- a-Ge15As15Te9Se47S14: ML-r2SCAN+D3 (remark: a learned potential made the glass) estimated E_gap (excl. tail states) 1.71 eV
- crystalline ZrC on a-Al2O3: ML-r²SCAN (remark: a learned potential made the glass) unrelaxed W_ad 1.63 J m⁻²
- crystalline Hf3TiN4 on amorphous HfO2 with 2 O/nm² between them: ML-r²SCAN (remark: a learned potential made the glass; this method failed a lab check) WF_eff 3.73 eV
- SrZrTeO6 (P-31c), neutral tellurium vacancy, Te-rich chemical potentials: ML-r²SCAN E_f 10.49 eV
- TiN (001)/Al2O3 (0001) (corundum type): ML-r2SCAN+rVV10 with HSE06 band edges Schottky barrier height for electrons 3.69 eV
- CdAlBiTe (Pca21), (010)-oriented surface: ML-RPBE RPBE ΔE_ads(*N) 1.70 eV
- AgGaTe2 (101)/Y3Ge4 (001): ML-r2SCAN+rVV10 (remark: this method failed a lab check) work of separation W_sep 1.27 J m⁻²
- In (101)/rutile-type SnO2 (110): ML-r2SCAN+rVV10 with HSE06 band edges Schottky barrier height for electrons -0.49 eV